Estimated by a model fitted to DFT

{"compound": "β-Si3N4", "space_group": "P63/m", "system": "Ti on Si's site next to Ti on Si's site", "method": "estimated hybrid DFT (HSE06)", "E_b (E_F at the VBM, positive means attraction) [eV]": 0.09}
{"compound": "InGaZnO4", "space_group": "P2/m", "system": "Be on Zn's site next to La on Zn's site, an ordered alloy", "method": "ML-estimated hybrid DFT (HSE06)", "E_b (E_F at midgap, positive means attraction) [eV]": 0.35}
{"compound": "GaN", "system": "In(Ga)-P(Ga)", "method": "surrogate hybrid DFT (HSE06)", "E_b (neutral pair from neutral constituents, positive means attraction) [eV]": 0.26}
{"compound": "hexagonal La₂O₃", "system": "Ti(La)-Naᵢ", "method": "surrogate hybrid DFT (HSE06)", "E_b (neutral pair from neutral constituents, positive means attraction) [eV]": 1.19}
{"compound": "o-HfO₂", "space_group": "Pca2₁, #29", "system": "defect pair of a tungsten atom occupying a hafnium lattice site and the vanadium interstitial", "method": "ML-estimated hybrid DFT (HSE06)", "remark": "shallow levels aren't counted", "(2+/3+) level relative to the valence band maximum [eV]": 2.88}
{"compound": "ZrO2", "space_group": "P42/nmc", "system": "Cu migration by the interstitial mechanism, tetragonal, charge 0", "method": "estimated DFT (r2SCAN)", "migration barrier [eV]": 1.5}
{"compound": "hexagonal BN", "system": "C(N)-Zr(B)", "method": "estimated hybrid DFT (HSE06)", "E_b (C(N)⁻ + Zr(B)⁻ ⇌ (C(N)-Zr(B))²⁻, positive means attraction) [eV]": -0.5}
{"compound": "ordered Hf₀.₅Zr₀.₅O₂", "space_group": "Pc, #7", "system": "Y(Zr)-Zn(Zr), compositionally ordered alloy", "method": "estimated hybrid DFT (HSE06)", "E_b (Y(Zr)⁻ + Zn(Zr)⁺ ⇌ (Y(Zr)-Zn(Zr))⁰, positive means attraction) [eV]": 0.81}